About these data: all values are estimated by a machine-learned model of the named method and are neither calculated nor measured. Some random noise has been added.

Within ML-HSE06, the pair binding strength (energy by which the neutral pair lies below its separate neutral constituents) for Ge (Fd-3m) with vanadium on the Ge sublattice sitting right next to Y occupying one Ge site comes to about 2.5 eV.
If ML-HSE06 is used for an extra Ag atom between lattice sites immediately neighbouring the Mo_i defect in silicon (remark: all defects neutral), the resulting binding energy is 0.9 eV.
With ML-HSE06, the binding energy (cost of moving the two defects far apart, all species neutral) for an interstitial N atom as a nearest neighbour of an extra Mn atom between lattice sites in germanium is about 2.4 eV.
ML-HSE06 binding energy (separated minus paired, all defects neutral) for the nearest-neighbour pair of Fe at an interstitial site and an extra Ta atom between lattice sites in silicon: about 1.2 eV.
The stepwise interstitial binding energy for an interstitial Li atom bound to a dopant-vacancy complex of composition SiV in germanium (remark: all defects neutral), according to ML-HSE06, is 1.6 eV.
Property: total neutral-cluster binding energy; system: the dopant-decorated vacancy B2AsV in Ge; ML-HSE06 value: 1.6 eV.
Within the ML-HSE06 approximation, the trap binding energy (last interstitial only, all species neutral, positive if trapped) for Ru at an interstitial site attached to the vacancy-centred Se3V cluster in Si (Fd-3m) takes the value 1.1 eV.
For reference, the ML-HSE06 pairing energy (isolated neutral defects minus neutral pair, positive if bound) for the Se-on-Ge substitution directly beside one Ag atom in place of a host Ge atom in germanium is 2.1 eV.
For the first-neighbour pair formed by substitutional O on the Si site and substitutional Mn on the Si site in SiGe, ordered as zinc blende (the real alloy is random), the binding energy (energy released when two neutral defects form a neutral pair) at the ML-HSE06 level of theory is 1.69 eV.
The ML-HSE06 value of the pair dissociation energy (energy needed to split the neutral pair into isolated neutral defects) for a complex of an interstitial Ta atom and an interstitial vanadium atom at nearest-neighbour separation in Si is 1.3 eV.
The ML-HSE06 interstitial-to-cluster binding energy for an interstitial Hf atom bound to a single Ge2V defect in silicon (remark: all defects neutral) is about 3.43 eV.
Our ML-HSE06 estimate of the neutral-state binding energy for interstitial Cu as a nearest neighbour of the F-on-Ge substitution in Ge is 2.3 eV.
The table lists the ML-HSE06 pair binding energy for a complex of P on the Ge sublattice and Co on the Ge sublattice at nearest-neighbour separation in SiGe, ordered as zinc blende (the real alloy is random) (remark: all defects neutral) as 1.1 eV.
